Machine-learned estimates follow: all values approximate what the named method would give, and none is a calculation or measurement. Some random noise has been added.

The total cluster binding energy for the vacancy-dopant cluster ZnAl2V in silicon (remark: all defects neutral), according to surrogate HSE06, is 4.34 eV.
Here the relaxed work of adhesion for a film of In(101) on fluorite-type CoSi2(110) with a sheet density of 9.0e14 S atoms per cm² at the interface (remark: this method has passed no lab check, and failed one on pairs that react) is given by surrogate r2SCAN+rVV10 as 1.1 J/m2.
For Fe at an interstitial site at the boundary between Si(001) and a film of LaZn (relaxed from COD 9008827) (remark: an idealized interface), we find the surrogate r2SCAN interface segregation energy to be about -2.0 eV.
Property: segregation energy (final minus initial energy as the dopant leaves the semiconductor interior for the best interface site); system: the As_Si substitutional defect located at the Si3Ge(001)/amorphous Ga2O3 boundary (remark: an idealized interface; a learned potential made the glass); surrogate r2SCAN value: about -0.78 eV.
